Pd4Ge3Si (space group Pm)
functional: ML-HSE
estimated band gap: 0.0 eV

Cs3Ga2Bi2PO10 (space group Ama2)
functional: ML-DD-r2SCANH with spin-orbit coupling
estimated band gap: 5.6 eV

PrLi3Mn4Te12 (praseodymium lithium manganese telluride) (space group Im-3)
functional: ML-HSE
remark: 4f levels left out
estimated band gap: 0.0 eV

BaPaNbO6 (space group C2221)
functional: ML-DD-RSH-CAM
estimated band gap: 6.1 eV

intermetallic Ni5Rh6Pt (space group Cmmm)
functional: ML-HSE
estimated band gap: 0.0 eV

C6H2N2TeI2 (space group P2_1/c)
functional: ML-HSE
estimated band gap: 1.9 eV

YTaVB6 (yttrium tantalum vanadium boride) (space group Pbam)
functional: ML-HSE
estimated band gap: 0.0 eV

SrNbO2N (space group P4mm)
functional: ML-HSE
estimated band gap: 2.4 eV